Neural-network predictions.

Calculations on Ta2GaC (R3m) with ML-r²SCAN yield a free-carrier plasma frequency of 5.2 eV.
Calculations on NiCuCd2Zn2 (P4/nmm) with ML-HSE yield an estimated band gap E_g of 0.0 eV.
Calculations on amorphous Hf0.64Ti0.26Y0.1O1.95 with ML-r²SCAN with HSE06's shift (remark: a learned potential made the glass; this method failed a lab check) yield an estimated Tauc bandgap E_g of 4.3 eV.
With ML-r²SCAN, we obtain for Ra2La4CuPtO10 (Cmmm) (temperature: 300 K) a κ_lat without phonon-isotope scattering of 2.7 W/(m·K).
With ML-HSE06 + spin-orbit coupling, we obtain for the In0.5625Ga0.4375P/In0.5Al0.3125Ga0.1875As heterojunction on InP(001) (remark: this method failed a lab check) an E_v(first layer) - E_v(second layer) of -0.1 eV.
With ML-RPBE, we obtain for the (100) surface of AcNiIn (C2/m) an adsorption energy of CO calculated with the RPBE functional of -0.7 eV.
Calculations on NbAs(103) (I4_1md) on a Ge(110) (Fd-3m) substrate, lattice match 3 with ML-r²SCAN+rVV10 (remark: this method failed a lab check) yield an ideal work of separation of 1.5 J/m².
Calculations on MgO(100) (Fm-3m) on a RbSmS2(10-14) (R-3m) substrate, lattice match 3 with ML-r²SCAN+rVV10 (remark: this method failed a lab check) yield an ideal work of separation of 0.5 J/m².
Calculations on Hf3Mo on amorphous ZrO2 with ML-r²SCAN (remark: a learned potential made the glass) yield an unrelaxed W_sep of 4.2 J/m².
Calculations on W2MoTe2Se4 (P-6m2) with ML-HSE yield an estimated band gap E_g of 0.9 eV.
With ML-r²SCAN, we obtain for ThSi(110) surface (I4_1/amd) an E_surf of 1.2 J/m².
Calculations on monolayer MoTe2 on In(101) with ML-r²SCAN+rVV10 with HSE06 band edges (remark: this method failed a lab check) yield a Schottky barrier to the conduction band of 0.4 eV.
Calculations on Nb on the Ti site in CaTiSiO5 (C2/c) with ML-HSE (remark: further charges may be stable) yield a charge-state transition level (-/0) referenced to the VBM of 4.7 eV.
With ML-r²SCAN with HSE06 band edges, we obtain for the Ge(001)/InP3 interface (remark: this method failed a lab check) a Schottky barrier to the conduction band of 0.4 eV.
With ML-r²SCAN, we obtain for TaTiSiP2O (P1) a modulus of elasticity in shear of 83 GPa.
Calculations on YScO3(100) (Pnma) on a Sb2Te3(0001) (R-3m) substrate with ML-r²SCAN+rVV10 (remark: this method failed a lab check) yield an ideal work of separation of 0.4 J/m².
With ML-HSE, we obtain for K4Na2Mn2F11 (Fd-3m) a high-frequency relative permittivity of 2.0.
Calculations on W10Sb6C (P-31m) with ML-r²SCAN yield a free-carrier plasma frequency of 3.1 eV.
With ML-r²SCAN+rVV10, we obtain for C4H14Br2N2 (P2_1/c) a hole effective mass of 4 m₀.
With ML-HSE, we obtain for In2P4O13(130) surface (C222_1) (from the bulk band edges) an ionisation energy of 9.6 eV.
Calculations on amorphous Si48Ti29Y23 oxynitride with 35% N with an ML model of a learned potential yield a mass density (ρ) of 3.8 g/cc.
With ML-r²SCAN+D4, we obtain for FeCl2(0001) surface (P6_3/mmc) an ionisation energy of 5.5 eV.
Calculations on an amorphous Pr0.7Zr0.3ON0.43 gate dielectric on 1L-MoTe2 with ML-r²SCAN with hybrid band edges (remark: a learned potential made the glass; this method failed a lab check; 4f levels left out) yield an electron barrier height of 2.3 eV.
Calculations on Cs3Bi7O9Te3 (P63) with ML-DD-RSH-CAM with r²SCAN's spin-orbit coupling yield an estimated band gap E_g of 2.4 eV.
Calculations on the Al0.625Ga0.375P/AlP0.9375Sb0.0625 heterojunction on GaAs(110) with ML-HSE06 + spin-orbit coupling (remark: this method failed a lab check) yield an E_v(first layer) - E_v(second layer) of 0.0 eV.
With ML-HSE, we obtain for Er2MoO5 (P4/m) a formation enthalpy of -3.1 eV/atom.
Calculations on TiTe6Sb (P4/mmm) with ML-r²SCAN yield a B_0 of 36 GPa.
Calculations on La on Hg's site in Mg3HgO4 (Cmmm) with ML-HSE (remark: further charges may be stable) yield a charge-state transition level (0/+) referenced to the VBM of 2.1 eV.
With ML-r²SCAN with hybrid band edges, we obtain for amorphous Tm0.7Pr0.3O1.09N0.27 on 4H-SiC (remark: a learned potential made the glass; this method failed a lab check; 4f levels left out) an electron barrier height of -0.1 eV.
With ML-r²SCAN+rVV10, we obtain for Pu2Cl5 (P2_1/m) an estimated band gap E_g of 0.0 eV.
With ML-r²SCAN, we obtain for LaY2S4(111) surface (Cmcm) an E_surf of 0.7 J/m².
Calculations on La2NbO5 (P3m1) with ML-r²SCAN yield a formation enthalpy of -3.4 eV/atom.